Estimates for ideal, clean interfaces

Calculations on a film of CsCl-type YAg(111) on cubic LaPd₃(111) with ML-r2SCAN+rVV10 yield an ideal work of separation (W_sep) of 2.27 J/m2.

Calculations on Im-3m Cs(111) on P-6m2 NbN(10-10) with ML-r2SCAN+rVV10 yield an ideal work of separation (W_sep) of 1.02 J/m2.

Calculations on P63/mcm Sc5Si3(0001) on P63/mmc Be(0001) with ML-r2SCAN+rVV10 yield an ideal work of separation (W_sep) of 2.44 J/m2.

Calculations on a film of tetragonal TeO₂(110) on trigonal Er₂O₂Se(0001) with ML-r2SCAN+rVV10 yield an ideal work of separation (W_sep) of 0.78 J/m2.